- Ag$_{5}$(VO$_{4}$)Se [P4/nmm, no. 129], (101)-oriented surface, from the bulk band edges: ML-HSE06 hybrid DFT IP 5.9 eV
- TlPS$_{4}$ [I$\bar{4}$, no. 82], Mn$_{\mathrm{Tl}}$: ML-r2SCAN with HSE06 band edges (remark: further charges may be stable) (+1/0) thermodynamic transition level above the valence band edge 0.4 eV
- a-Ho$_{0.6}$Si$_{0.4}$N$_{1.13}$–GaN interface: ML-r2SCAN with hybrid band edges (remark: a learned potential made the glass; this method failed a lab check; 4f levels left out) conduction band offset (insulator relative to the semiconductor) 0.8 eV
- Zn2SeS3 [P3m1], Se on Zn's site: ML-DD-RSH-CAM (remark: further charges may be stable) (0/−1) thermodynamic transition level above the valence band edge 1.4 eV
- C24H32CoN10O10 [P-1], (110) surface, from the bulk band edges: ML-r2SCAN+rVV10 IP 5.1 eV
- trigonal ZrTe$_{2}$ (0001)/cubic C (110) interface: ML-r2SCAN+rVV10 with HSE06 band edges (remark: this method failed a lab check) electron barrier height 3.7 eV
- ordered CuI$_{0.75}$Br$_{0.25}$ [Cm, no. 8], (110)-oriented surface: ML-r2SCAN meta-GGA surface energy γ 0.1 J/m2
- 1L-PbI$_{2}$/NbSe$_{2}$: ML-r2SCAN+rVV10 with HSE06 band edges (remark: this method failed a lab check) electron barrier height 1.5 eV
- Li$_{4}$GeS$_{4}$ [P4$_{2}$/nmc, no. 137]: ML-r2SCAN+rVV10 effective mass (holes) 1.4 mₑ
- Hf$_{3}$FeGe$_{3}$ [C2/m, no. 12], (001)-oriented surface: ML-r2SCAN meta-GGA work function 4.1 eV
- 1L-ZrS$_{2}$/PdBi$_{2}$: ML-r2SCAN+rVV10 unrelaxed work of separation W$_{sep}$ 0.5 J/m2
- Fd-3m Bi2Sn2O7(110) on Cmc21 Mg2PN3(100): ML-r2SCAN+rVV10 with HSE06 band edges valence band offset (film relative to the substrate) -1.6 eV
- Mn$_{3}$Ge$_{4}$O$_{10}$(OH)$_{2}$ bilayer: ML-r2SCAN+rVV10 (remark: this method failed a lab check) work of separation 0.39 J/m2
- amorphous Sb36As9Te55: ML-r2SCAN+D3 (remark: a learned potential made the glass) predicted electronic band gap ignoring tail states 1.0 eV
- Cs$_{2}$SrGeO$_{4}$ [P2$_{1}$/c, no. 14]: ML-r2SCAN meta-GGA ion-clamped dielectric constant (r²SCAN) 3.0
- Mn3CrGa3FeCo8 [Pnma]: ML-r2SCAN meta-GGA modulus of elasticity in shear 108 GPa